| Crystal | Method | Remark | Result |
|---|---|---|---|
| Zn0.375Cd0.625Se/In0.9375Ga0.0625P heterostructure (substrate: InAs0.75P0.25(001)) | ML-HSE06+SOC | this method failed a lab check | Ev(Zn0.375Cd0.625Se) - Ev(In0.9375Ga0.0625P) -0.43 eV |
| amorphous Al35Ga23Sn22S20 oxide | ML-r2SCAN+rVV10 | a learned potential made the glass | Young's modulus 104 GPa |